Output of a DFT surrogate for possibly hypothetical materials (not first-principles results).

A (4 0 -1)-oriented surface of RbKSiO3 (space group No. 12) (from the bulk band edges) was studied in ML-HSE, where its ionization potential equals 5.2 eV. Ba3MgV2Mo6O24 (space group No. 12) was studied in ML-r2SCAN+U (remark: without LO-TO splitting), where its highest Γ-point phonon frequency equals 908 1/cm. a-Ta0.9P0.1O2.4 on a monolayer WS2 substrate was studied in ML-r2SCAN with hybrid band edges (remark: a learned potential made the glass; this method failed a lab check), where its electron injection barrier equals 0.6 eV. Within an ML model of an optimally tuned hybrid with spin-orbit coupling, CsLiTe (space group No. 194) is found to have an estimated electronic band gap of 3.6 eV. Within ML-r2SCAN+U and HSE06, LiNiAsO4 (space group No. 62) is found to have a static dielectric constant κ of 8. Within ML-r2SCAN+U, LuAlMoO6 (space group No. 111) (remark: without LO-TO splitting) is found to have a highest Γ-point phonon frequency of 854 1/cm. A dilute Cu solute in La (space group P63/mmc) was studied in ML-r²SCAN, where its heat of solution with respect to the pure elemental solute equals 0.4 eV. Within ML-r2SCAN+rVV10, Fr2KScBr6 (space group No. 20) is found to have an effective hole mass of 4 m₀. the KxAg1−xNbO3 (x = 0.5)/La0.5Y0.5Sc0.5Lu0.5O3 heterojunction grown on LaScO3(001) was studied in an ML model of a dielectric-dependent hybrid + spin-orbit coupling (remark: this method failed a lab check), where its CBO (second layer − the first layer) equals 3.6 eV. Within ML-r2SCAN, quasi-harmonic to first order, BaIr24Pb2O42 (space group No. 187) is found to have a mean linear thermal expansion coefficient at 300 K from r2SCAN of 6 10⁻⁶/K. SrPt2GeSb (space group No. 11) was studied in ML-r²SCAN, where its estimated electronic band gap equals 0.0 eV. a NiCo/a-SiO2 stack was studied in ML-r²SCAN (remark: a learned potential made the glass; this method failed a lab check), where its gate electrode EWF equals 4.3 eV. N migration by the vacancy mechanism in Ca3Ti6Hg3N4 (space group C2/m) (path: the easiest) was studied in ML-r2SCAN on a learned potential's paths, where its activation barrier for hopping equals 2.7 eV. A (1 0 1)-oriented surface of CaMg30CoO32 (space group No. 123) was studied in ML-r2SCAN+U, where its ionization potential equals 4.3 eV. Se3GaO6 (space group No. 36) was studied in ML-r2SCANh, where its static dielectric constant κ equals 9. Within ML-HSE, a (1 0 1)-oriented surface of ordered Hg0.5Cd0.5Te (space group No. 122) (from the bulk band edges) is found to have an ionization potential of 5.5 eV. A (0 0 1)-oriented surface of Co2GaO4 (space group No. 51) was studied in ML-r²SCAN, where its ionization potential equals 5.3 eV. ordered AlSb0.125P0.875 (space group No. 216) was studied in ML-r2SCAN+rVV10, where its bulk modulus B0 equals 87 GPa. A (01-11)-oriented surface of Ni(IO3)2 (space group No. 143) (from the bulk band edges) was studied in ML-HSE, where its ionization potential equals 7.6 eV. Within ML-HSE06+D3, RaAu2SiS4 (space group No. 23) is found to have an estimated electronic band gap of 2.1 eV. the rhombohedral NiCl2(0001)/tetragonal MgF2(110) interface was studied in ML-r2SCAN+rVV10 (remark: this method failed a lab check), where its interface separation energy equals 0.2 J/m². Y8Al3Ni9Ge16Pt4 (space group No. 115) was studied in ML-r²SCAN, where its ΔEf equals -0.8 eV/atom. RaThN2 (space group P63/mmc) was studied in ML-HSE, where its estimated electronic band gap equals 1.1 eV. Within ML-r²SCAN, palladium dissolved at low concentration in fcc Ag is found to have a heat of solution with respect to the pure elemental solute of -0.2 eV. Within ML-GGA-PBEsol, a (2 0 -1)-oriented surface of Cu2RuSi2 (space group No. 12) is found to have a specific surface energy of 1.5 J/m². Within ML-GGA-PBEsol, Y4As3Te (space group I4/mmm) is found to have an estimated electronic band gap of 0.0 eV. Within ML-r2SCAN+rVV10, a neutral S vacancy in Ag3Sb4S8 (space group C2/m) (S-rich) is found to have a formation enthalpy of 0.4 eV. Within ML-r²SCAN, ErPaO4 (space group R-3m) is found to have a bulk modulus B0 of 214 GPa. the cubic Ir(100)/cubic LaP(100) interface was studied in ML-r2SCAN+rVV10 with HSE06 band edges (remark: this method failed a lab check), where its n-type barrier height equals -0.4 eV. Within ML-r2SCAN+rVV10, RbLiZnSe2 (space group No. 119) is found to have an effective hole mass of 1.1 m₀. CaAg4Ga (space group No. 25) was studied in ML-r²SCAN, where its plasma energy equals 5.3 eV. Within ML-HSE06 + spin-orbit coupling, the AlxGa1−xAs (x = 0.75)/HgxZn1−xS (x = 0.375) heterojunction grown on Si0.21875Ge0.78125(110) (remark: this method failed a lab check) is found to have a CBO (second layer − the first layer) of -0.9 eV.